Estimates for ideal, clean interfaces

| Crystal | Method | Remark | Interfacial work of separation [J m-2] |
|---|---|---|---|
| TlErS$_{2}$ (0001)/cubic GaN (100) | ML-r2SCAN+rVV10 | - | 0.66 |
| Ru (0001)/Sr-terminated SrVO$_{3}$ (001) interface | ML-r2SCAN+rVV10 | this method has passed no lab check, and failed one on pairs that react | 1.27 |